# Machine-learning estimates (not simulated directly)

We ran ML-r2SCAN on cubic TiRhSb (F4̄3m) and found that its zero-point energy (ZPE) is 34.3 meV atom⁻¹.
We ran ML-r2SCAN+U on orthorhombic La(VO)₂(PO₄)₂ (Fdd2) and found that its zero-point energy (ZPE) is 87 meV atom⁻¹.